non-crystalline Te-Al-B-Zn-O (cation ratio Te:Al:B:Zn = 46:26:17:11) / ML-r²SCAN with HSE06's shift (remark: a learned potential made the glass; this method failed a lab check) / estimated optical band gap (Tauc): 3.92 eV
Rb2HgB9Se9 (P-1) / ML-DFT (r2SCAN) (remark: without LO-TO splitting) / highest optical phonon frequency at Γ: 1001 cm^-1